Estimated by a model fitted to DFT

## hexagonal GaN, F at a site normally held by N next to interstitial K
ML-predicted HSE06 results
binding energy of the +3 complex: -0.91 eV

## m-HfO2, Mn on Hf's site next to Nb on Hf's site
ML-HSE06 results
energy gain upon Mn_Hf(-2) + Nb_Hf(-1) → Mn_Hf–Nb_Hf(-3): -0.23 eV